ML estimates for possibly hypothetical materials

Ag$_{2}$FeGaO$_{4}$ in P$\bar{3}$m1 | ML-HSE06 | high-frequency dielectric constant ε$_{∞}$ 5.6